Neural-network predictions (not first-principles results):

## Ba₂Sr₈Mg in C2/m
ML-r²SCAN results
maximum Drude plasma frequency: 1.67 eV

## Ni₄OsCl₄ in C2/c
ML-r2SCAN+rVV10 results
cohesive energy per atom: 4.16 eV per atom

## Mn3Ga5 in I4/mmm
ML-r²SCAN results
E: 137 GPa

## Ca₃Ga₂Ge₄ in C2/m
ML-r²SCAN results
imaginary dielectric function ε_2 (interband only) at 1.25 eV: 15.3

## Ca₄Pt₂Ga₅ in P2/m
ML-r²SCAN results
imaginary dielectric function ε_2 (interband only) at 1 eV: 34.5

## Y2Zn3MoSe3O15 in P-1
ML-r²SCAN results
Curie–Weiss temperature: -23 K

## AlB2-type lutetium disilicide
ML-r²SCAN results
absorption cross section per unit volume of a small sphere in water from 700 to 1350 nm: 2.98 μm²/μm³

## ZnCuSiAgTe₃S in Cm
ML-r²SCAN results
largest longitudinal piezoelectric stress constant: 0.20 C/m²

## Cu5Al in Cmmm
ML-r²SCAN results
lightness (L*): 86.8

## RuSc₁₁N₁₁ in P4/nmm
ML-r²SCAN results
atomic volume: 11.4 Å³/atom

## Mg₁₃Al₂Co₂Au₁₀ in P4/mmm
ML-r²SCAN results
imaginary dielectric function ε_2 (interband only) at 1.25 eV: 41.4

## Mg₃AlZn₂SnGe₅ in R3̄m
ML-r²SCAN results
lowest unscreened intraband plasma energy over electric-field directions: 2.38 eV

## germanium-arsenic-antimony-selenium glass (10 at.% Ge, 23 at.% As, 6 at.% Sb and 61 at.% Se)
ML-r2SCAN+rVV10 results
remark: a learned potential made the glass
mean coordination number: 2.5

## LaTaS₄ in P2₁/c
ML-r²SCAN results
zero-point energy: 36.9 meV per atom

## scandium niobate in P2/c
ML-r²SCAN results
wavenumber ν̃ of the most intense IR line: 521 cm-1

## C₁₃H₁₆INOS in P1̄
ML-r2SCAN+rVV10 results
cohesive energy per atom: 4.65 eV per atom